compound, space group, system, functional, remark, ionization potential (IP) [eV]
Ca5V4O15, P321, (10-12) surface, ML-DFT-r2SCAN, -, 6.70
CsK2LiGe2As2, P212121, (001) surface, ML-DFT-r2SCAN, -, 1.98
tetragonal cadmium indium tin phosphide CdIn₂SnP₄(102) slab, "I4̄2m, no. 121", -, ML-r²SCAN+rVV10, -, 5.40
monoclinic silver arsenide AgAs₂(100) slab, "P2₁/c, no. 14", -, ML-r²SCAN+rVV10, -, 4.20
rhombohedral NaPTe₃(0001) slab, "R3̄, no. 148", -, ML-DFT-r2SCAN, -, 5.40
tetragonal AgVMgSrCl₁₀(001) slab, "I4₁/a, no. 88", -, ML-DFT-r2SCAN, -, 7.23
monoclinic BiZnO₅As(010) slab, "P2₁/c, no. 14", -, ML-DFT-r2SCAN, -, 7.25
ErBi3O6, R-3, (11-20) surface, ML-DFT-r2SCAN, 4f levels left out, 4.75
tetragonal Al₃CuP₂Se₂(112) slab, "P4̄m2, no. 115", -, ML-DFT-r2SCAN, -, 5.34
K3BiS3, Cm, (111) surface, ML-r²SCAN+rVV10, -, 4.00
Cs2BaW2O8, R-3m, (0001) surface, ML-DFT-r2SCAN, -, 5.46
rhombohedral Ac₂H₄Se(022̄1) slab, "R3̄m, no. 166", -, ML-DFT-r2SCAN, -, 4.81